Estimates for ideal, clean interfaces

| crystal | theory | remark | W_sep [J m⁻²] |
|---|---|---|---|
| tetragonal Ba2ZnN2 (001) on an orthorhombic RuSb2 (101) substrate | estimated r2SCAN+rVV10 | - | 0.94 |
| hexagonal Dy (0001) on a hexagonal MnTe (0001) substrate | estimated r2SCAN+rVV10 | this method failed a lab check: work of separation | 1.75 |
| SiO2 (001) (I-42d) on a cubic PbS (100) substrate | estimated r2SCAN+rVV10 | - | 1.28 |
| Fd-3m NdPt2(111) on P6/mmm ThNi2(10-11) | estimated r2SCAN+rVV10 | - | 3.25 |
| cubic TiC (100) on a rhombohedral RbNdS2 (10-14) substrate | estimated r2SCAN+rVV10 | this method failed a lab check: work of separation | 0.69 |
| cubic BaMoO3 (110) on an α-Pt2Si (101) substrate | estimated r2SCAN+rVV10 | - | 1.24 |
| Sn (100)/BaF2 (110) | estimated r2SCAN+rVV10 | this method failed a lab check: a work of adhesion's change between two substrates | 0.33 |
| fcc Ag (111) on a tetragonal AgYTe2 (001) substrate | estimated r2SCAN+rVV10 | this method failed a lab check: work of separation | 0.85 |
| hexagonal VP (10-10) on a hexagonal Nb2GaC (0001) substrate | estimated r2SCAN+rVV10 | - | 3.98 |
| La (001)/CeO2 (110) | estimated r2SCAN+rVV10 | this method failed a lab check: a work of adhesion's change between two substrates | 2.33 |
| Au (111)/AlN (10−10) | estimated r2SCAN+rVV10 | this method failed its lab check | 1.88 |
| TaN (10-11) (P-62m) on a tetragonal TiGa3 (112) substrate | estimated r2SCAN+rVV10 | - | 2.85 |
| Pm-3m VIr3(110) on P-6m2 MoP(10-10) | estimated r2SCAN+rVV10 | - | 4.14 |
| hexagonal Ti5Si3 (0001) on a scheelite-type CaZnF4 (112) substrate | estimated r2SCAN+rVV10 | this method failed a lab check: work of separation | 1.63 |
| γ′-Cu3Al (001) on a tetragonal BaSrTi2O6 (110) [perovskite (100)] substrate | estimated r2SCAN+rVV10 | this method failed a lab check: work of separation | 1.34 |
| Al (111)/Nb2C (01−12) | estimated r2SCAN+rVV10 | this method has passed no lab check, and failed one on pairs that react | 3.27 |